compound  space group  theory  bulk modulus [GPa]
Ti3Ni4Al  P4/mmm  ML-DFT (r2SCAN)  172
sodium vanadium fluoride NaV6F12  P4/nmm, tetragonal  ML-DFT (r2SCAN)  78
barium lanthanum telluride BaLaTe2  P4/mmm, tetragonal  ML-r2SCAN+rVV10  45.7
intermetallic Li4Ag4Sn  I4/mmm, tetragonal  ML-DFT (r2SCAN)  52
In2Po2PbSe  Cmcm, orthorhombic  ML-r2SCAN+rVV10  35.1
intermetallic Au6InSn2  C2/c, monoclinic  ML-r2SCAN+rVV10  98
rhodium telluride Rh3Te4  Cmmm, orthorhombic  ML-DFT (r2SCAN)  97
MgFe4O5  P-1  ML-r2SCAN+U  171